Surrogate-model predictions

trigonal PtSe2(0001) on a hexagonal InGaO3(10-12) substrate
functional: ML-predicted r2SCAN+rVV10
remark: this method failed a lab check: work of separation
W_sep: 0.42 J/m2

Cu(001) on O-ended PdCoO2(0001) (delafossite structure)
functional: ML-predicted r2SCAN+rVV10
remark: this method has passed no lab check, and failed one on pairs that react
W_sep: 3.43 J/m2

trigonal TiSe2(0001) on a tetragonal LaCuOSe(101) substrate
functional: ML-predicted r2SCAN+rVV10
remark: this method failed a lab check: work of separation
W_sep: 0.61 J/m2

orthorhombic ZrPtGe(101) on a cubic ThRh3(111) substrate
functional: ML-predicted r2SCAN+rVV10
W_sep: 3.64 J/m2

triclinic Te3SeO8(001) on a monoclinic ZnV2O6(001) substrate
functional: ML-predicted r2SCAN+rVV10
W_sep: 0.55 J/m2

Cmcm CaAg(010) on Imm2 SrSi6N8(010)
functional: ML-predicted r2SCAN+rVV10
remark: this method failed a lab check: work of separation
W_sep: 1.89 J/m2

hexagonal Hf5Al3N(10-10) on a cubic Ti3AlN(110) substrate
functional: ML-predicted r2SCAN+rVV10
W_sep: 3.69 J/m2

orthorhombic CaSnO3(010) on an orthorhombic PdSe2(001) substrate
functional: ML-predicted r2SCAN+rVV10
W_sep: 0.71 J/m2

hexagonal PbI2(0001) on a tetragonal MgH2(101) substrate
functional: ML-predicted r2SCAN+rVV10
W_sep: 0.15 J/m2

cubic Cr(110) on a cubic TiN(100) substrate
functional: ML-predicted r2SCAN+rVV10
W_sep: 2.64 J/m2

orthorhombic IrSi(101) on a cubic ScN(100) substrate
functional: ML-predicted r2SCAN+rVV10
remark: this method failed a lab check: work of separation
W_sep: 2.12 J/m2

orthorhombic ScSi(010) on a cubic TbNiSb(110) substrate
functional: ML-predicted r2SCAN+rVV10
remark: this method failed a lab check: work of separation
W_sep: 2.08 J/m2